{"formula": "Sr2SnScO6", "sg": "Fm-3m", "xc": "ML-r2SCANh", "remark": "without LO-TO splitting", "highest zone-center phonon frequency [cm⁻¹]": 763}
{"formula": "(110) BeHgSi2As4 surface", "sg": "I-4", "xc": "ML-r²SCAN", "surface energy [J/m²]": 0.69}
{"formula": "La2Ba2O7", "sg": "Fd-3m", "xc": "ML-r²SCAN", "static dielectric constant": 23.0}
{"formula": "Ag2Ga2Se3S", "sg": "C2", "case": "missing gallium atom, optimal growth conditions for forming the defect", "xc": "ML-r2SCAN with HSE06 band edges", "remark": "further charges may be stable", "formation energy with Fermi level in mid gap [eV]": 1.95}